# Surrogate-model predictions

crystal, space group, theory, remark, estimated band gap [eV]
Al1 Nd1 O3, Pnma, ML-SCAN, 4f levels left out, 5.13